Machine-learning estimates, not calculations

{"compound": "4H-SiC", "space_group": "P6_3mc", "system": "(La_{C} + Va_{Si}) complex", "method": "ML-predicted hybrid DFT (HSE06)", "complex binding energy for (La_{C}-Va_{Si})^{3-} from La_{C}^{-} + Va_{Si}^{2-} (isolated defects minus complex) [eV]": 4.14}
{"compound": "m-ZrO2", "system": "(Sr_{Zr} + N_{i}) complex", "method": "ML-estimated hybrid DFT (HSE06)", "remark": "shallow levels aren't counted", "transition level (-/3-) above E_v [eV]": 3.06}
{"compound": "o-HfO2", "space_group": "Pca2_1", "system": "(C_{O} + Be_{i}) complex", "method": "estimated hybrid DFT (HSE06)", "complex binding energy for (C_{O}-Be_{i})^{2+} from C_{O}^{0} + Be_{i}^{2+} (isolated defects minus complex) [eV]": 1.09}